Estimated by a model fitted to DFT

hexagonal MoSe2 (0001) on top of tetragonal LuPO4 (100) / estimated r²SCAN+rVV10 / work of separation 0.39 J/m²
film of Ru (0001) on YPO4 (100) (zircon structure) / estimated r²SCAN+rVV10 (remark: this method failed a lab check: a work of adhesion's change between two substrates) / work of separation 0.94 J/m²
tetragonal Pd4Se (110) on top of cubic K2Se (110) / estimated r²SCAN+rVV10 (remark: this method failed a lab check: work of separation) / work of separation 1.3 J/m²
Fm-3m Ni(111) on P21/m MoTe2(001) / estimated r²SCAN+rVV10 / work of separation 1.55 J/m²